Estimates for ideal, clean interfaces

crystal	functional	remark	ideal work of separation [J/m^2]
rutile-type tin dioxide (110) with a nickel monoaluminide (110) overlayer	ML-r2SCAN+rVV10	this method failed a lab check: a work of adhesion's change between two substrates	1.76
monoclinic CuAl (11$\bar{2}$)/CrB-type tantalum monoboride (001) stack	ML-r2SCAN+rVV10	-	4.04